Machine-learning estimates, not calculations

Calculations on the Al–Cl complex (Al_{Si}–Cl_{C}) in 4H-carborundum with ML-estimated HSE yield a binding energy of the complex ((Al_{Si}–Cl_{C}) (q = -1) from Al_{Si} (q = -1) + Cl_{C} (q = 0), energy released on pairing) of 0.91 eV.
Calculations on the Li–K complex (Li_{Si}–K_{i}) in low quartz (silicon(IV) oxide) with surrogate HSE yield a binding energy of the complex ((Li_{Si}–K_{i}) (q = +1) from Li_{Si} (q = 0) + K_{i} (q = +1), energy released on pairing) of 1.83 eV.
With ML-predicted HSE, we obtain for interstitial Li next to interstitial Mn in diamond cubic Si (Fd-3m) a binding energy of the complex ((Li_{i}–Mn_{i}) (q = +2) from Li_{i} (q = +1) + Mn_{i} (q = +1), energy released on pairing) of -0.04 eV.
With ML-HSE, we obtain for the Be–vacancy complex (Be_{Hf}–V_{Hf}) in m-hafnium(IV) oxide a binding energy of the complex (E_F at the CBM, energy released on pairing) of -0.92 eV.